Estimates for ideal, clean interfaces

We ran estimated r2SCAN+rVV10 on Al(100) on VTc(110) and found that its work of separation is 4.29 J/m^2. We ran estimated r2SCAN+rVV10 on MoB(001) on Ta3Al2C(100) and found that its work of separation is 4.41 J/m^2.